# Estimates from a network trained on simulations for real and hypothetical materials (not simulated directly)

According to ML-r2SCAN meta-GGA, BaScMgPt2 (space group I-4m2) has a negative of the ratio of the real to the imaginary part of the permittivity at 633 nm of 0.23.
At the ML-r2SCAN meta-GGA level, Ca3AuSc3Ge2 (space group P-62m) shows a volume of 24.1 A^3/atom.
At the ML-r2SCAN, against HSE06's band edges level, a Ti dopant on a Ga site in Al2Zn15Ga7Te32Rh7 (space group I-42m) shows a depth of the deepest CTL from the closest band edge of 0.463 eV.
At the ML-r2SCAN meta-GGA level, Sc4Ti2Ni2Ru27Pt (space group P4/mmm) shows a ħω_p,min of 3.06 eV.